| Formula | Method | Unrelaxed work of separation [J/m²] |
|---|---|---|
| TaC (100)/monolayer WSi₂N₄ | ML-r²SCAN+rVV10 | 0.4 |